ML-r2SCAN+rVV10 predicts that Ti2AlN(0001) (P63/mmc)/AlF3(01-12) (R-3c) (remark: this method failed a lab check) has a work of separation of 1.43 J/m2. ML-r2SCAN+rVV10 predicts that P-4m2 InGaP2(100) [zincblende (110)] on Fd-3m ZnAl2S4(111) (remark: this method failed a lab check) has a work of separation of 0.99 J/m2. ML-r2SCAN+rVV10 predicts that KF(100) (Fm-3m)/ZrSi(001) (Cmcm), fit 2 (remark: this method failed a lab check) has a work of separation of 0.66 J/m2. ML-r2SCAN+rVV10 predicts that ZnV2O6(10-1) (C2/m)/Bi2Se3O10(110) (C2/c) (remark: this method failed a lab check) has a work of separation of 0.53 J/m2. ML-r2SCAN+rVV10 predicts that BN(0001) (P63/mmc)/Cr3C(001) (Pnma) (remark: this method failed a lab check) has a work of separation of 1.20 J/m2. ML-r2SCAN+rVV10 predicts that CuAl2(101) (I4/mcm)/RbLuO2(10-14) (R-3m) (remark: this method failed a lab check) has a work of separation of 1.03 J/m2. ML-r2SCAN+rVV10 predicts that AlN(10-10) (P63mc)/MoTe2(0001) (P63/mmc) (remark: this method failed a lab check) has a work of separation of 0.49 J/m2. ML-r2SCAN+rVV10 gives Au(100) (Fm-3m)/SrTiTe3(010) (Pnma) (remark: this method failed a lab check) a work of separation of 1.13 J/m2. ML-r2SCAN+rVV10 predicts that GaAs(110) (F-43m)/SrCaGe(001) (Pnma) (remark: this method failed a lab check) has a work of separation of 1.12 J/m2. ML-r2SCAN+rVV10 gives Ni2Si(001) (Pnma)/ZrO2(101) (P42/nmc) (remark: this method failed a lab check) a work of separation of 1.54 J/m2. ML-r2SCAN+rVV10 predicts that P63/mmc Dy(0001) on Pm-3m HfRu(110) (remark: this method failed a lab check) has a work of separation of 3.40 J/m2. ML-r2SCAN+rVV10 gives BiVO4(010) (C2/c)/AlInP2(100) (P-4m2) [zincblende (110)], fit 3 (remark: this method failed a lab check) a work of separation of 1.13 J/m2. ML-r2SCAN+rVV10 gives Im-3m Cr(110) on P42/mnm ZnF2(110), fit 2 (remark: this method failed a lab check) a work of separation of 1.44 J/m2. ML-r2SCAN+rVV10 gives GdVO4(100) (I41/amd)/GaN(111)A (F-43m), fit 2 (remark: this method failed a lab check) a work of separation of 2.10 J/m2. ML-r2SCAN+rVV10 gives Fm-3m Ag(110) on C2/m NbAs2(20-1), fit 4 (remark: this method failed a lab check) a work of separation of 1.75 J/m2. ML-r2SCAN+rVV10 gives I41/a CaMoO4(001) on P42/nmc HgI2(001), fit 2 (remark: this method failed a lab check) a work of separation of 0.25 J/m2.